Estimates from a network trained on simulations for real and hypothetical materials (not simulated directly)

Task: estimate the ML-r2SCAN result for Ti10WSb5 in No. 97.
Answer: intraband plasma frequency 2.0 eV

Task: estimate the ML-HSE06 + spin-orbit coupling result for Hg0.3125Mg0.6875Te/Cd0.75Mg0.25Te on CdTe(001) (remark: this method failed a lab check).
Answer: E_v(Hg0.3125Mg0.6875Te) - E_v(Cd0.75Mg0.25Te) -0.1 eV

Task: estimate the ML-r2SCAN result for K2U2VSbO12 in Ama2 (remark: without LO-TO splitting).
Answer: highest Γ-point phonon frequency 938 cm⁻¹

Q: What does ML-r2SCAN give for Be3Si3NiPd3Pt in No. 187?
A: The resistivity ρ at 300 K is 18 μΩ·cm.